ML-r²SCAN predicts that CoNd2BaS5 (I4/mcm, No. 140) (temperature: 300) has an isotopically pure average lattice thermal conductivity at 300 K (r2SCAN, BTE) of 1.48 W/m-K.

ML-r²SCAN predicts that SnAg2Zr (Pmmn, No. 59) has a bare plasma frequency ωpl of 3.15 eV.

ML-r²SCAN+rVV10 with HSE06 band edges predicts that monolayer BiOCl on Ru(0001) (remark: this method failed a lab check) has an n-type SBH of -0.30 eV.

ML-r²SCAN+rVV10 with HSE06 band edges gives a cubic HfRu(110)/hexagonal MoSe2(0001) Schottky contact (remark: this method failed a lab check) an n-type SBH of 0.54 eV.

ML-r²SCAN+rVV10 gives amorphous Al33Si32In18Ga17 oxide (remark: a learned potential made the glass) a density ρ of 3.85 g/cm³.

ML-r²SCAN with HSE06 band edges predicts that N on the O site (N_O) in WCa3O6 (R-3, No. 148) (at the chemical potential limit most favorable to the defect) (remark: further charges may be stable) has a formation energy ΔEf with the Fermi level at the center of the bandgap of 2.11 eV.

ML-r²SCAN+rVV10 with HSE06 band edges predicts that Sb(0001) on top of Y2Si2O7(110) (thortveitite type) has an n-type SBH of 3.32 eV.

ML-r²SCAN+rVV10 gives Pd(111) on top of MgF2(101) (rutile type) (remark: this method failed a lab check) a work of separation of 0.59 J m-2.

ML-r²SCAN+rVV10 with HSE06 band edges predicts that an α-Al(110)/orthorhombic Sc2S3(001) Schottky contact (remark: this method failed a lab check) has an n-type SBH of 0.20 eV.

ML-r²SCAN predicts that CuMg3Na2P3 (R-3c, No. 167) has a bulk modulus K of 50.4 GPa.

ML-r²SCAN and r²SCAN+rVV10 gives HgAg2SiTe4 (I-4, No. 82) a static dielectric constant of 14.7.

ML-HSE predicts that Mg on the Ga site (Mg_Ga) in Al2GaAs3 (Cc, No. 9) (remark: further charges may be stable) has a charge-state transition level (-1/0) referenced to the VBM of 0.02 eV.

ML-r²SCAN gives HfY2O4F2 (P-3m1, No. 164) an electron effective mass of 1.16 m₀.

ML-r²SCAN, quasi-harmonic to first order predicts that PtK3HS2O6Cl2 (Cmc21, No. 36) has a r2SCAN-calculated average linear thermal expansivity at T = 300 K of 26.7 10⁻⁶/K.

ML-r²SCAN gives Y3B (P6322, No. 182) a bare plasma frequency ωpl of 1.63 eV.

ML-r²SCAN gives GaIn5S7 (P21/m, No. 11) a mh* of 0.60 m₀.

ML-r²SCAN+rVV10 predicts that Mg(0001)/ML WSSe (S side down) has an unrelaxed work of separation W_sep of 0.53 J m-2.

ML-HSE gives Nb on the Si site (Nb_Si) in SiSe2 (P21/c, No. 14) (remark: further charges may be stable) a charge-state transition level (0/+1) referenced to the VBM of 0.93 eV.

ML-r²SCAN with HSE06 band edges predicts that Ba on the O site (Ba_O) in SrSbTeRhO (P3, No. 143) (remark: further charges may be stable) has a charge-state transition level (-1/0) referenced to the VBM of 0.50 eV.

ML-r²SCAN gives the (112) surface of NaBi3 (Pmmm) an E_vac − EF of 3.79 eV.

ML-r²SCAN predicts that MgGd4B4ON2 (R3m, No. 160) has an enthalpy of formation of -1.33 eV atom⁻¹.

ML-r²SCAN predicts that non-crystalline Zr–Al–La–O (14.1 at.% Zr, 13 at.% Al, 10 at.% La and 62.8 at.% O) (remark: a learned potential made the glass) has a static relative permittivity εr of 19.1.

ML-r²SCAN predicts that the BiPbO2I(130) surface (Cmcm, No. 63) has an E_surf of 0.32 J m-2.

ML-r²SCAN with HSE06 band edges predicts that La on the Be site (La_Be) in BeAg2SiS4 (I-4, No. 82) (remark: further charges may be stable) has a charge-state transition level (-1/0) referenced to the VBM of 2.89 eV.

ML-r²SCAN predicts that Co2AuSc (P4/mmm, No. 123) has a bare plasma frequency ωpl of 4.18 eV.

ML-r²SCAN predicts that PbPtHf6 (Pm-3, No. 200) has an enthalpy of formation of -0.32 eV atom⁻¹.

ML-r²SCAN predicts that NbIr3In2 (P4/mmm) has a bare plasma frequency ωpl of 5.81 eV.

ML-r²SCAN predicts that the crystalline IrW–a-SiO2 interface (remark: a learned potential made the glass) has an unrelaxed work of separation of 1.42 J m-2.

ML-r²SCAN predicts that a neutral missing B atom (v_B) in Sc3B2 (P4/mbm, No. 127) (B-rich limit) has a ΔEf of 1.77 eV.

ML-r²SCAN gives Al4CoMn3 (P4/mmm, No. 123) a bulk modulus K of 113 GPa.

ML-r²SCAN+rVV10 gives Ru(0001) on Sn-ended SrSnO3(010) (orthorhombic perovskite structure) (remark: this method failed a lab check) a work of separation of 2.32 J m-2.

ML-r²SCAN+rVV10 gives TaHTe2 (R3m, No. 160) a mh* of 0.75 m₀.